Surrogate-model predictions

1. aluminum nitride, nearest-neighbor Re_{Al}–B_{Al} pair: estimated HSE06 (remark: shallow levels aren't counted) ε(+/0) − Ev 3.31 eV
2. θ-alumina, nearest-neighbor O_{i}–Te_{O} pair: estimated HSE06 (remark: shallow levels aren't counted) ε(+/0) − Ev 2.3 eV
3. ferroelectric orthorhombic hafnium oxide, nearest-neighbor Si_{Hf}–In_{Hf} pair: ML-estimated HSE06 (remark: shallow levels aren't counted) ε(2+/+) − Ev 0.41 eV
4. zinc oxide, nearest-neighbor Sr_{Zn}–Be_{Zn} pair: ML-estimated HSE06 (remark: shallow levels aren't counted) ε(+/0) − Ev 0.29 eV
5. monoclinic ZrO2 in P21/c, La on Zr's site next to interstitial O: estimated HSE06 (remark: shallow levels aren't counted) ε(+/-) − Ev 1.29 eV
6. anatase titanium dioxide, nearest-neighbor Cu_{i}–Cr_{i} pair: estimated HSE06 (remark: shallow levels aren't counted) ε(3+/2+) − Ev 2.63 eV
7. HfSiO4 in I41/amd, Sn on Si's site next to interstitial Fe: estimated HSE06 (remark: shallow levels aren't counted) ε(2-/4-) − Ev 7.14 eV
8. gallium nitride, nearest-neighbor Fe_{i}–As_{N} pair: ML-predicted HSE06 (remark: shallow levels aren't counted) ε(+/0) − Ev 2.67 eV